Output of a DFT surrogate for real and hypothetical materials (not first-principles results):

Crystal; Theory; Band offset VBM(Ba3P4) − VBM(CrSBr) [eV]
Ba3P4(110) [Fdd2]/CrSBr(001) [Pmmn]; ML-r2SCAN+rVV10 with HSE06 band edges; 1.1